crystal	symmetry	method	stabilisation energy of the hole polaron [meV]
cubic Co1 Nb1 O6 Ra2	Fm-3m	ML-r2SCAN+U	230
tetragonal Ga2 O8 Zn5	I-4m2	ML-r2SCAN+rVV10 and r2SCAN	211
rhombohedral Ga2 S1 Te2	R-3m	ML-r2SCAN+rVV10 and r2SCAN	19.2
Sc3SbO3	C2/m	ML-r²SCAN	58
monoclinic O1 Se1 Sr2	P21	ML-r2SCAN+rVV10 and r2SCAN	149
triclinic In1 O6 Sc1 Y2	P-1	ML-r²SCAN	275
monoclinic Bi1 Cd1 I1 Se2	C2/m	ML-r2SCAN+rVV10 and r2SCAN	36
hexagonal aluminum monobromide (AlBr)	P63/mmc	ML-r2SCAN+rVV10 and r2SCAN	33
monoclinic Pu1 Rb2 Se3	C2/m	ML-r2SCAN+rVV10 and r2SCAN	56
monoclinic O1 Se2 Zn3	Cc	ML-r2SCAN+rVV10 and r2SCAN	44
orthorhombic F1 Ho1 S1	Pnma	ML-r²SCAN	121
orthorhombic Ac1 La1 Te3	Cmcm	ML-r2SCAN+rVV10 and r2SCAN	21.9